Estimates, from a fitted model

Columns: ML-estimated electrical resistivity [μΩ-cm]; ML-estimated atomic volume Ω [Å³]; ML-estimated Debye temperature θ_D [K]; ML-estimated thermal conductivity [W/(m K)]; ML-estimated energy of formation [eV/atom]
LaRhGe2: 54 20.4 280 16.1 -0.88
DySi2Fe2: 90 15.24 420 14.3 -0.61
Ta2Fe3S2: 300 14.02 340 2.90 -0.56
LaCrVO: 290 16.42 310 4.83 -1.37
Co3CdC: 59 11.28 420 14.8 0.08
P3W2 (C2/m): 100 14.90 470 15.2 -0.45
CGe2Ni2Pr: 59 14.94 360 14.9 -0.52
B2Ru3: 45 10.65 510 24.2 -0.26
ZnPd3: 14 14.46 290 56 -0.36
Na1.728Cu0.072Mo6Se6 (P6_3/m): 110 21.3 210 2.66 -0.67
PdSi5: 54 16.80 480 15.2 -0.15
Cr0.6Re0.4Si: 120 12.64 530 4.87 -0.31
Pr5Rh19O6: 69 15.10 300 12.4 -1.01
Ga13Eu: 49 19.20 260 16.8 -0.21
AgPtSi: 37 15.39 260 21.6 -0.37
Al6FeTcSn12: 71 21.6 270 11.7 -0.11
CoFeAgGe: 52 13.48 280 16.6 0.01
CuGe: 15 15.12 330 53 0.00
HoRu2Pr2: 73 23.7 180 11.3 -0.30
Hg2Ta2Re7: 45 16.29 270 20.5 0.01
Dy3SnN: 58 21.7 300 14.9 -1.19
Y2Hf5Ga5: 68 20.7 290 13.3 -0.56
Na5Sr3Ge: 48 39.6 180 9.6 -0.22
Mn2Ag: 23 15.84 320 35.7 0.04
CaCu2As2: 53 17.78 280 15.2 -0.58
Si2Pt3: 27 14.87 280 30.5 -0.65
YSbPd2: 70 19.13 200 11.7 -0.98
YPd2Te4: 100 25.2 190 8.2 -0.80
Bi3W2: 280 23.9 170 2.99 0.24
Zr3GeC2: 36 15.05 560 27.0 -1.02
Sr2Tl7Au: 41 28.0 130 18.4 -0.31
SrCu2Al2: 17 19.50 310 45.8 -0.25